# Approximate values from a learned model (not simulated directly)

According to ML-r2SCAN+rVV10, the (001) surface of K3TlBi2S6 [C2/m, #12] (from the bulk band edges) has an ionization energy of 3.0 eV. According to ML-HSE, the (201) surface of GeN2 [Pa-3, #205] (from the bulk band edges) has an ionization energy of 6.5 eV. At the ML-r2SCAN+rVV10 level, the (11-2) surface of CuIn5Al4F30 [P-1, #2] (from the bulk band edges) shows an ionization energy of 10.3 eV. According to ML-r²SCAN, the (010) surface of Cd4Nb2O9 [P21/c, #14] (from the bulk band edges) has an ionization energy of 6.7 eV.